{"compound": "monoclinic Na2SnSe2S", "space_group": "Cc", "method": "ML-DFT (r2SCAN)", "predicted E_gap [eV]": 2.16}
{"compound": "rhombohedral HeBa3C6", "space_group": "R-3m", "method": "ML-DFT (r2SCAN)", "predicted E_gap [eV]": 1.33}
{"compound": "monoclinic Ba2Cu3Ga2", "space_group": "C2/m", "method": "ML-DFT (r2SCAN)", "predicted E_gap [eV]": 0.00}
{"compound": "Rb3Bi2SbTe4Se2", "space_group": "C2/c", "method": "ML-r²SCAN+rVV10", "predicted E_gap [eV]": 1.03}